A fitted model's guesses (not calculations).

With ML-r2SCAN with HSE06 band edges, we obtain for Zr3Cu4Si2/3C-SiC(100) (remark: this method failed a lab check) a Schottky barrier height for electrons of 0.29 eV.
With ML-r2SCAN with HSE06 band edges, we obtain for niobium monoxide/silicon(110), with interfacial Zr (remark: this method failed a lab check) a Schottky barrier height for electrons of 0.37 eV.
With ML-r2SCAN with HSE06 band edges, we obtain for nickel diantimonide/aluminum nitride (10-10) (remark: this method failed a lab check) a Schottky barrier height for electrons of 2.78 eV.
Calculations on Ru2Si/zinc selenide (001) with ML-r2SCAN with HSE06 band edges (remark: this method failed a lab check) yield a Schottky barrier height for electrons of 1.34 eV.
Calculations on OsO2 on H-terminated diamond(001) with ML-r2SCAN with HSE06 band edges (remark: this method failed a lab check) yield a Schottky barrier height for electrons of 4.91 eV.
With ML-r2SCAN with HSE06 band edges, we obtain for Mo3S4/zinc oxide (10-10) (remark: this method failed a lab check) a Schottky barrier height for electrons of 0.34 eV.
With ML-r2SCAN with HSE06 band edges, we obtain for LaPd5 on Si(111) (remark: this method failed a lab check) a Schottky barrier height for electrons of 0.61 eV.
Calculations on dicalcium nitride/4H-SiC(0001) with ML-r2SCAN with HSE06 band edges (remark: this method failed a lab check) yield a Schottky barrier height for electrons of 1.36 eV.